Surrogate-model predictions for possibly hypothetical materials (not calculations).

Q: What does ML-r²SCAN+rVV10 give for hexagonal Mg(0001)/tetragonal Ba₃SiO₅(110) (remark: this method failed a lab check)?
A: The interfacial work of separation is 0.89 J/m^2.

Q: What does ML-DFT-r2SCAN give for SnZn₃ (space group P1̄, No. 2)?
A: The enthalpy of formation is 0.10 eV atom⁻¹.